ML-r²SCAN+U shifted to the HSE06 gap gives monoclinic C4H8CrO5 [C2, monoclinic] an onset of direct absorption at 1 per μm of 4.4 eV.

ML-r²SCAN+rVV10 shifted to the HSE06 gap gives trigonal C7H3N2NaAs6 [P3_121, trigonal] an onset of direct absorption at 1 per μm of 2.1 eV.